Surrogate-model predictions

crystal; method; remark; result
film of WC(101̄0) on CuScO₂(112̄0); ML-estimated r2SCAN+rVV10; this method failed a lab check: work of separation; work of separation (WoS) 1.37 J/m²
film of W₅Si₃(101) on ScB₂(0001); ML-estimated r2SCAN+rVV10; -; work of separation (WoS) 5.08 J/m²
Co(0001) on SiO2(111) (α-cristobalite structure); ML-estimated r2SCAN+rVV10; this method failed a lab check: a work of adhesion's change between two substrates; interfacial cleavage energy 0.92 J/m²
film of YB₁₂(100) on V(100); ML-estimated r2SCAN+rVV10; -; work of separation (WoS) 5.78 J/m²